Estimated by a model fitted to DFT

Si substituting for Mo neighboring Li substituting for Mo in 2H-MoS2 was studied in ML-HSE (remark: shallow levels aren't counted), where its transition level ε(0/−) measured down from the CBM equals 1.24 eV.

Within surrogate HSE, Mo substituting for C neighboring B substituting for C in 4H-SiC is found to have a pairing energy (p-type limit, EF = Ev, positive if bound) of 0.51 eV.

Within ML-estimated r²SCAN, interstitial Zn diffusion in β-Si3N4 (1+ charge state) is found to have a migration barrier of 0.11 eV.

Within ML-estimated HSE, Si substituting for O neighboring Ge substituting for Al in theta-Al2O3 (remark: shallow levels aren't counted) is found to have a transition level ε(3+/+) measured from the VBM of 1.92 eV.

Sb on Hf's site next to interstitial O in HfZrO4 (space group Pc) (an ordered alloy) was studied in ML-estimated HSE (remark: shallow levels aren't counted), where its transition level ε(+/−) measured from the VBM equals 2.06 eV.

Within surrogate HSE, Mg on In's site next to interstitial Na in bixbyite In2O3 (space group Ia-3) is found to have a pairing energy ((Mg_In-Na_i)^{0} from Mg_In^{-} + Na_i^{+}, positive if bound) of 0.65 eV.

Y substituting for Zn neighboring Ag substituting for Zn in ZnGaInO4 (space group P2/m) (ordered alloy) was studied in surrogate HSE (remark: shallow levels aren't counted), where its transition level ε(+/0) measured from the VBM equals 0.64 eV.

Within estimated HSE, S substituting for O neighboring B substituting for Hf in HfO2 (space group Pca21) (remark: shallow levels aren't counted) is found to have a transition level ε(7+/5+) measured from the VBM of 0.63 eV.